A fitted model's guesses for real and hypothetical materials (not first-principles results).

When SrY2Cu4Ga2 (C2/m) is calculated with ML-r2SCAN meta-GGA, the reflectance (λ = 550 nm) is 59 %.

When MnCo$_4$Sn (#216) is calculated with ML-r2SCAN meta-GGA, the reflectance (λ = 550 nm) is 58 %.